{"formula": "Cs2SnSeS2", "sg": "C2/m", "xc": "ML-r2SCAN+rVV10", "c_v at 298 K [J/(g K)]": 0.270}